orthorhombic Na7VO6 (space group Pna2_1) | ML-r²SCAN | predicted bandgap: 2.58 eV